Surrogate-model predictions

monoclinic MoO2(010)/TiGa3(101) stack / estimated r2SCAN+rVV10 / ideal work of separation: 2 J/m²
Zr9S2(001)/TiSi(210) stack / estimated r2SCAN+rVV10 / ideal work of separation: 3.2 J/m²
ZrC(100)/InI(111) stack / estimated r2SCAN+rVV10 (remark: this method failed a lab check: work of separation) / ideal work of separation: 0.7 J/m²
Fd-3m MgCu2(111) on R-3m B(10-11) / estimated r2SCAN+rVV10 (remark: this method failed a lab check: work of separation) / ideal work of separation: 3.9 J/m²
ZrW2(111)/ZrIr3(111) stack / estimated r2SCAN+rVV10 / ideal work of separation: 5.9 J/m²
ZrW2(110)/NiSi3P4(102) stack / estimated r2SCAN+rVV10 (remark: this method failed a lab check: work of separation) / ideal work of separation: 4.1 J/m²
PrB6(111)/ZnGa2O4(111) stack / estimated r2SCAN+rVV10 (remark: this method failed a lab check: work of separation) / ideal work of separation: 1.9 J/m²
Pd4Se(001)/Ir(100) stack / estimated r2SCAN+rVV10 / ideal work of separation: 4.7 J/m²
P63/mmc YSF(10-10) on F-43m VFeSb(110) / estimated r2SCAN+rVV10 / ideal work of separation: 1.5 J/m²
Nb2O5(100)/GeS(100) stack / estimated r2SCAN+rVV10 / ideal work of separation: 0.4 J/m²
P-31m InSiTe3(0001) on P63/mmc MoTe2(0001) / estimated r2SCAN+rVV10 / ideal work of separation: 0.3 J/m²
SnS2(0001)/GeS(100) stack / estimated r2SCAN+rVV10 / ideal work of separation: 0.3 J/m²
I-42d CuBS2(101) on Cmcm Sr3Sn2O7(100) / estimated r2SCAN+rVV10 / ideal work of separation: 0.8 J/m²
Au(111)/CaSnF6(11-20) stack / estimated r2SCAN+rVV10 (remark: this method failed a lab check: work of separation) / ideal work of separation: 0.4 J/m²
t-ZrO2(100)/Y3GaO6(110) stack / estimated r2SCAN+rVV10 / ideal work of separation: 2 J/m²
Pmmn RuB2(001) on Immm V3B4(001) / estimated r2SCAN+rVV10 / ideal work of separation: 5.2 J/m²